A fitted model's guesses

1. ScGaF6 (R-3), (01-12) surface: an ML model of the study of adsorption in HSE06 (starting from r2SCAN's structures) adsorption energy of Cl by HSE06 1.39 eV
2. cobalt boride CoB (Pnma), (210) slab: ML-RPBE adsorption energy of H by RPBE -0.26 eV